Rough figures, taken from calculations and perturbed at random.

The metastable ε(1+/0) − Ev obtained with approximate HSE06 for the V_{B}–C_{N} center in h-BN (remark: C_N–v_B(+1) can rearrange into a lower defect; C_N–v_B(0) can rearrange into a lower defect; C_N–v_B can rearrange into a lower defect) is 3.0 eV.
Density functional theory with approximate HSE06 puts the metastable ε(0/1-) − Ev for interstitial H next to interstitial H in ZrSiO4 (I41/amd) at about 6.29 eV.
For the metastable ε(0/1-) − Ev for P on Si's site next to P on Si's site in HfSiO4 (I41/amd), the approximate HSE06 value is 6.53 eV.
In the approximate r2SCAN description of O on P's site next to Si on Ga's site in zinc-blende GaP (F-43m), the metastable ε(2+/1+) − Ev is 0.4 eV.
In this work, the metastable ε(1+/0) − Ev for the O_{i}–Ti_{Hf} center in o-HfO2 (Pca2_1) at the approximate HSE06 level is about 0.9 eV.
[approximate HSE06] The metastable ε(1+/0) − Ev for the Zn_{In}–N_{O} center in c-In2O3 is 2.5 eV.
The metastable ε(1-/2-) − Ev obtained with approximate r2SCAN for the H_{i}–V_{O} center in ferroelectric orthorhombic HfO2 is 4.52 eV.
With approximate HSE06, the metastable ε(1+/0) − Ev for the H_{i}–V_{Ti} center in rutile TiO2 (remark: sensitive to the host's soft mode; the host may rearrange around v_Ti–H_i(+1); the host may rearrange around v_Ti–H_i(0)) is about 0.91 eV.
Approximate HSE06 puts the metastable ε(1-/2-) − Ev for a vacancy of La next to interstitial H in rhombohedral LaAlO3 (R-3c) at 0.48 eV.
We consider the O_{i}–H_{i} center in m-HfO2, for which the approximate r2SCAN metastable ε(0/1-) − Ev is about 1.16 eV.
Entry for Al on Zr's site next to Mg on Hf's site in HfZrO4 (Pc, an ordered alloy) (remark: the host may rearrange around Al_Zr–Mg_Hf(-1); Al_Zr–Mg_Hf can rearrange into a lower defect): approximate HSE06 metastable ε(1-/2-) − Ev = about 1.38 eV.
The metastable ε(3+/2+) − Ev for C on O's site next to F on O's site in bixbyite In2O3 (Ia-3), according to approximate HSE06, is about 2.9 eV.
Approximate HSE06 predicts the metastable ε(5+/4+) − Ev for C on Ga's site next to P on N's site in wurtzite GaN (P63mc) (remark: C_Ga–P_N(+5) may not be converged; C_Ga–P_N can rearrange into a lower defect) to be about 0.91 eV.
Within the approximate r2SCAN approximation, the metastable ε(1-/2-) − Ev for the H_{i}–Mg_{Al} center in theta-Al2O3 takes the value 2.91 eV.
